Estimated by a model fitted to DFT

{"compound": "monoclinic HfO2", "system": "substitutional Be on the Hf site with Al occupying one Hf site as its nearest neighbour", "method": "ML-estimated HSE06", "neutral-state association energy [eV]": 1.5}
{"compound": "beta-SiC", "system": "complex of B on the Si site and Be in place of one C atom", "method": "surrogate HSE06", "remark": "shallow levels aren't counted", "transition level below conduction band (+1/0) [eV]": 1.62}
{"compound": "α-Al2O3", "system": "nearest-neighbour configuration of a single P atom replacing Al and an interstitial Fe atom", "method": "surrogate HSE06", "stabilization energy of the pair in P_Al(-1) + Fe_i(0) → P_Al–Fe_i(-1) [eV]": 1.96}